Neural-network predictions for possibly hypothetical materials (not first-principles results)

a-Si₀.₂₆B₀.₁₂C₀.₃₂H₀.₃ (density 1.778 g/cm³)
functional: ML-r²SCAN+rVV10
remark: a learned potential made the glass
Young's modulus: 90 GPa

a-SiO₂-B₂O₃-Na₂O-Al₂O₃ (molar ratio 73.4:11.4:9.5:5.7)
functional: ML-r²SCAN+rVV10
remark: a learned potential made the glass
Young's modulus: 52 GPa

a-Bi₅₇As₃₃Sb₁₀
functional: ML-r²SCAN+rVV10
remark: a learned potential made the glass
Young's modulus: 30 GPa

Al₅₉W₂₆Si₁₅ metallic glass
functional: ML-DFT (r2SCAN)
remark: a learned potential made the glass; the modulus is about 15% above a fully relaxed glass's
Young's modulus: 155 GPa

amorphous Ga34Ba29Zn19Ge18 oxide
functional: ML-r²SCAN+rVV10
remark: a learned potential made the glass
Young's modulus: 61 GPa

a-Al₂O₃-TiO₂ (molar ratio 65.3:34.7)
functional: ML-r²SCAN+rVV10
remark: a learned potential made the glass
Young's modulus: 156 GPa

a-Co₂₅Sb₇₅
functional: ML-r²SCAN+rVV10
remark: a learned potential made the glass
Young's modulus: 46 GPa

a-Al₀.₆₈Si₀.₃₂O₀.₆₆N₀.₆₆
functional: ML-r²SCAN+rVV10
remark: a learned potential made the glass
Young's modulus: 192 GPa

amorphous Si36B33Al31 oxide
functional: ML-r²SCAN+rVV10
remark: a learned potential made the glass
Young's modulus: 61 GPa

a-Bi₂O₃-ZrO₂-In₂O₃ (molar ratio 74.1:21.4:4.5)
functional: ML-r²SCAN+rVV10
remark: a learned potential made the glass
Young's modulus: 48 GPa

a-HfO₂-La₂O₃-SiO₂ (molar ratio 92.7:4.2:3.1)
functional: ML-r²SCAN+rVV10
remark: a learned potential made the glass
Young's modulus: 140 GPa

a-Te₈₁Ge₁₁Se₈
functional: ML-r²SCAN+rVV10
remark: a learned potential made the glass
Young's modulus: 19 GPa

a-Sb₆₇Se₃₃
functional: ML-r²SCAN+rVV10
remark: a learned potential made the glass
Young's modulus: 27 GPa

a-S₅₂P₄₈
functional: ML-r²SCAN+rVV10
remark: a learned potential made the glass
Young's modulus: 14 GPa

a-Ta₂O₅-TiO₂-PbO-La₂O₃ (molar ratio 41:37.4:18.7:2.9)
functional: ML-r²SCAN+rVV10
remark: a learned potential made the glass
Young's modulus: 82 GPa

a-Si₀.₆₂B₀.₃₁Al₀.₀₇O₁.₅N₀.₂
functional: ML-r²SCAN+rVV10
remark: a learned potential made the glass
Young's modulus: 65 GPa

a-Al₂O₃-ZnO-HfO₂ (molar ratio 25:51.2:23.8)
functional: ML-r²SCAN+rVV10
remark: a learned potential made the glass
Young's modulus: 122 GPa

a-SiO₂-Y₂O₃-Al₂O₃ (molar ratio 63:28.1:8.9)
functional: ML-r²SCAN+rVV10
remark: a learned potential made the glass
Young's modulus: 95 GPa

a-Ge₄₈Se₃₄Sb₁₈
functional: ML-r²SCAN+rVV10
remark: a learned potential made the glass
Young's modulus: 38 GPa

a-Al₅₆N₄₄ (density 2.652 g/cm³)
functional: ML-r²SCAN+rVV10
remark: a learned potential made the glass
Young's modulus: 270 GPa

a-SnO₂-MgO-Ga₂O₃-SiO₂ (molar ratio 47.2:28.1:12.4:12.4)
functional: ML-r²SCAN+rVV10
remark: a learned potential made the glass
Young's modulus: 120 GPa

amorphous Hf75Si14La11 oxide
functional: ML-r²SCAN+rVV10
remark: a learned potential made the glass
Young's modulus: 126 GPa

a-Ge₀.₁₁C₀.₅₇H₀.₃₂ (density 1.787 g/cm³)
functional: ML-r²SCAN+rVV10
remark: a learned potential made the glass
Young's modulus: 89 GPa

amorphous W78Zr16Ti6 oxide
functional: ML-r²SCAN+rVV10
remark: a learned potential made the glass
Young's modulus: 44 GPa

a-Fe₉₂H₈ (density 1.914 g/cm³)
functional: ML-r²SCAN+rVV10
remark: a learned potential made the glass
Young's modulus: 144 GPa

a-Al₀.₇₅Si₀.₂₅O₁.₃₅N₀.₁₈
functional: ML-r²SCAN+rVV10
remark: a learned potential made the glass
Young's modulus: 148 GPa

a-Ta₂O₅-TiO₂-BaO (molar ratio 47.1:32.4:20.6)
functional: ML-r²SCAN+rVV10
remark: a learned potential made the glass
Young's modulus: 85 GPa

Co₉₄Ca₆ metallic glass
functional: ML-DFT (r2SCAN)
remark: a learned potential made the glass; the modulus is about 15% above a fully relaxed glass's
Young's modulus: 129 GPa

a-P₇₅Fe₁₆B₉
functional: ML-DFT (r2SCAN)
remark: a learned potential made the glass; the modulus is about 15% above a fully relaxed glass's
Young's modulus: 99 GPa

a-La₀.₅₆Hf₀.₄₄O₁.₃₄N₀.₂₅
functional: ML-r²SCAN+rVV10
remark: a learned potential made the glass
Young's modulus: 98 GPa

a-Al₂O₃-SiO₂-HfO₂ (molar ratio 55:26.4:18.6)
functional: ML-r²SCAN+rVV10
remark: a learned potential made the glass
Young's modulus: 139 GPa

a-Si₀.₆₅B₀.₃₅O₁.₀₅N₀.₅₂
functional: ML-r²SCAN+rVV10
remark: a learned potential made the glass
Young's modulus: 92 GPa